Surrogate-model predictions for real and hypothetical materials (not first-principles results)

1. lapieite (CuNiSbS₃), substitutional F on the S site, growth conditions giving the lowest defect formation energy: ML-r²SCAN with HSE06 band edges (remark: further charges may be stable) formation energy with Fermi level in mid gap 1.17 eV
2. ThNBr (#129), substitutional Nb on the Th site, growth conditions giving the lowest defect formation energy: ML-r²SCAN+rVV10 with HSE06 band edges (remark: further charges may be stable) formation energy with Fermi level in mid gap 1.56 eV
3. BAl₇N₈ (#8), N antisite on the B site, growth conditions giving the lowest defect formation energy: ML-r²SCAN with HSE06 band edges (remark: further charges may be stable) formation energy with Fermi level in mid gap 6.74 eV
4. InP (indium phosphide) (#216), substitutional Cr on the In site, growth conditions giving the lowest defect formation energy: ML-r²SCAN+rVV10 with HSE06 band edges (remark: further charges may be stable) formation energy with Fermi level in mid gap 1.60 eV
5. PbZn2Se3 (Fdd2), Zn on Pb's site, in the growth that favours it most: ML-r²SCAN with HSE06 band edges (remark: further charges may be stable) formation energy with Fermi level in mid gap 0.65 eV
6. Ag₂CuAsO₄ (#1), Au in an interstitial position: an ML model of the study of a defect (r²SCAN, against HSE06's band edges) (remark: further charges may be stable) defect's formation energy in mid-gap, under the growth that favours it 1.73 eV
7. YSc3Se6 (P21/m), Ca on Sc's site, in the growth that favours it most: ML-r²SCAN with HSE06 band edges (remark: further charges may be stable) formation energy with Fermi level in mid gap 0.28 eV
8. TiSiC₂ (#33), substitutional O on the C site, growth conditions giving the lowest defect formation energy: ML-r²SCAN with HSE06 band edges (remark: further charges may be stable) formation energy with Fermi level in mid gap 1.06 eV
9. InGa2As3 (Cc), Mg on In's site, in the growth that favours it most: ML-r²SCAN+rVV10 with HSE06 band edges (remark: further charges may be stable) formation energy with Fermi level in mid gap 0.35 eV
10. ordered ZnTe₀.₅Se₀.₅ (#122), substitutional F on the Se site, growth conditions giving the lowest defect formation energy: ML-r²SCAN+rVV10 with HSE06 band edges (remark: further charges may be stable) formation energy with Fermi level in mid gap 1.47 eV
11. LaHfSbO5 (P2/m), Cr on Hf's site: an ML model of the study of a defect (r²SCAN, against HSE06's band edges, with one trapped carrier's self-interaction removed) (remark: further charges may be stable) defect's formation energy in mid-gap, under the growth that favours it 0.86 eV
12. Sr2SnGeTe4 (P21/c), Sr on Ge's site, in the growth that favours it most: ML-r²SCAN with HSE06 band edges (remark: further charges may be stable) formation energy with Fermi level in mid gap 0.43 eV
13. ordered Cs₂Mg₀.₅Cd₂.₅Te₄ (#23), substitutional Li on the Cd site, growth conditions giving the lowest defect formation energy: ML-r²SCAN+rVV10 with HSE06 band edges (remark: further charges may be stable) formation energy with Fermi level in mid gap -0.07 eV
14. GaTe (gallium telluride) (#12), H in an interstitial position: an ML model of the study of a defect (r²SCAN+rVV10, against HSE06's band edges) (remark: further charges may be stable) defect's formation energy in mid-gap, under the growth that favours it 1.64 eV
15. ordered Ga₀.₅Al₁.₅O₃ (#146), H in an interstitial position: an ML model of the study of a defect (r²SCAN, against HSE06's band edges) (remark: further charges may be stable) defect's formation energy in mid-gap, under the growth that favours it 1.66 eV
16. K₂ZnV₂O₇ (potassium zinc vanadium oxide) (#62), O vacancy, growth conditions giving the lowest defect formation energy: ML-r²SCAN with HSE06 band edges (remark: further charges may be stable) formation energy with Fermi level in mid gap 0.66 eV